Estimates for ideal, clean interfaces

[ML-predicted r²SCAN+rVV10] V(110) on SnO2(101) (rutile structure) (remark: this method failed a lab check: a work of adhesion's change between two substrates): work of separation = 5.3 J/m²
[ML-predicted r²SCAN+rVV10] film of hexagonal Ti3Se4(10-10) on trigonal HfTe2(0001): work of separation = 0.82 J/m²
[ML-predicted r²SCAN+rVV10] Pm-3m K3AuO(110) on Pnma Na2S5(001): work of separation = 0.72 J/m²
[ML-predicted r²SCAN+rVV10] film of cubic V3Sn(100) on hexagonal Ti3Al(0001): work of separation = 3.76 J/m²
[ML-predicted r²SCAN+rVV10] film of hexagonal Pm(0001) on hexagonal TaGe2(0001): work of separation = 2.95 J/m²
[ML-predicted r²SCAN+rVV10] film of cubic LaMg2(110) on cubic RbMnF3(100) (remark: this method failed a lab check: work of separation): work of separation = 1.99 J/m²
[ML-predicted r²SCAN+rVV10] film of cubic GaAs(110) on orthorhombic NaMgF3(010): work of separation = 0.32 J/m²
[ML-predicted r²SCAN+rVV10] Pm-3m FeRh(100) on I-42d MgGeAs2(110) (remark: this method failed a lab check: work of separation): work of separation = 2.48 J/m²
[ML-predicted r²SCAN+rVV10] film of orthorhombic LaRh(001) on tetragonal AlInP2(112) [zincblende (110)] (remark: this method failed a lab check: work of separation): work of separation = 2.14 J/m²
[ML-predicted r²SCAN+rVV10] film of tetragonal Zr2Ni(211) on tetragonal NbGa3(101): work of separation = 3.62 J/m²
[ML-predicted r²SCAN+rVV10] film of cubic TbHg(110) on cubic LiAlGe(110) (remark: this method failed a lab check: work of separation): work of separation = 1.6 J/m²
[ML-predicted r²SCAN+rVV10] film of orthorhombic AlGaN2(100) [wurtzite (11-20)] on orthorhombic Ba3GeO(010): work of separation = 1.28 J/m²
[ML-predicted r²SCAN+rVV10] film of hexagonal Ti2GaN(0001) on orthorhombic La3TaO7(110) (remark: this method failed a lab check: work of separation): work of separation = 1.71 J/m²
[ML-predicted r²SCAN+rVV10] film of orthorhombic BiCuS2(100) on hexagonal CdBr2(0001): work of separation = 0.26 J/m²
[ML-predicted r²SCAN+rVV10] film of hexagonal Zr(10-11) on cubic Nb(100): work of separation = 3.87 J/m²
[ML-predicted r²SCAN+rVV10] film of hexagonal Re(0001) on cubic LaMg(100): work of separation = 2.9 J/m²
[ML-predicted r²SCAN+rVV10] I4/mmm HfH2(101) on R-3m RbLaO2(0001) (remark: this method failed a lab check: work of separation): work of separation = 0.22 J/m²
[ML-predicted r²SCAN+rVV10] Pm-3m PrHg(100) on I-43d Cu15Si4(110): work of separation = 2.89 J/m²
[ML-predicted r²SCAN+rVV10] film of hexagonal LaGa2(0001) on hexagonal Cr2AlC(10-10): work of separation = 1.93 J/m²
[ML-predicted r²SCAN+rVV10] Rh(001) on B-ended MgB2(0001) (aluminium diboride structure) (remark: this method has passed no lab check, and failed one on pairs that react): work of separation = 5.62 J/m²
[ML-predicted r²SCAN+rVV10] film of rhombohedral Pd20Te7(11-20) on hexagonal Tc(0001): work of separation = 3.58 J/m²
[ML-predicted r²SCAN+rVV10] P63/mmc Hf3Al3C5(0001) on Fm-3m Co2MnSn(111): work of separation = 3.97 J/m²
[ML-predicted r²SCAN+rVV10] film of orthorhombic CuTe(001) on tetragonal Y2BiO2(001): work of separation = 2.11 J/m²
[ML-predicted r²SCAN+rVV10] film of cubic Cu3TaS4(100) on hexagonal MgTe(11-20): work of separation = 0.58 J/m²